# Surrogate-model predictions for possibly hypothetical materials (not calculations)

- Co2PtHgN (space group No. 123): ML-r²SCAN solar energy absorption of an opaque layer 47.1 %
- La2Pt3CuGa4 (space group P-4m2): ML-r²SCAN solar energy absorption of an opaque layer 36.1 %
- Mg2AgGa4Al3 (space group No. 115): ML-r²SCAN solar energy absorption of an opaque layer 29.2 %
- HfRhIrZn (space group No. 216): ML-r²SCAN solar energy absorption of an opaque layer 42.9 %
- CaSr2Rh4Sn3 (space group No. 115): ML-r²SCAN solar energy absorption of an opaque layer 44.5 %
- Ti4MnAlFe3Ni2 (space group No. 63): ML-r²SCAN solar energy absorption of an opaque layer 42.9 %
- IrCuSi (space group Pnma): ML-r²SCAN solar energy absorption of an opaque layer 45.3 %
- Np3F8 (space group No. 221): ML-r2SCAN+U solar energy absorption of an opaque layer 85.0 %
- Mg3Au4As7 (space group No. 12): ML-r²SCAN solar energy absorption of an opaque layer 50.2 %
- Bi6Ru2Pt2O5 (space group No. 160): ML-r²SCAN solar energy absorption of an opaque layer 55.5 %
- BaAu2NiMg2 (space group No. 63): ML-r²SCAN solar energy absorption of an opaque layer 36.0 %
- Y3In2AgPd5Au2 (space group No. 12): ML-r²SCAN solar energy absorption of an opaque layer 38.3 %
- SrCa4Pt5 (space group P4/mmm): ML-r²SCAN solar energy absorption of an opaque layer 32.4 %
- V7In7Ag10Te15 (space group No. 160): ML-r2SCAN+rVV10 solar energy absorption of an opaque layer 59.1 %
- ZrVZn4 (space group No. 47): ML-r²SCAN solar energy absorption of an opaque layer 44.7 %
- Ca2Pd7Zn (space group No. 115): ML-r²SCAN solar energy absorption of an opaque layer 40.6 %
- Nd3SnC (space group No. 221): ML-r²SCAN solar energy absorption of an opaque layer 53.3 %
- Ba2Au3Hf4Bi (space group No. 115): ML-r²SCAN solar energy absorption of an opaque layer 48.3 %
- Hf5Cr4Ir (space group No. 123): ML-r²SCAN solar energy absorption of an opaque layer 45.7 %
- CaSc2Te3 (space group No. 164): ML-r²SCAN solar energy absorption of an opaque layer 62.7 %
- TaFeCo2 (space group No. 62): ML-r²SCAN solar energy absorption of an opaque layer 40.8 %
- LaTePt2 (space group P21/m): ML-r²SCAN solar energy absorption of an opaque layer 53.3 %
- Mg2ZrSn (space group No. 129): ML-r2SCAN+rVV10 solar energy absorption of an opaque layer 41.7 %
- Y3Zn2Al9 (space group Immm): ML-r²SCAN solar energy absorption of an opaque layer 35.5 %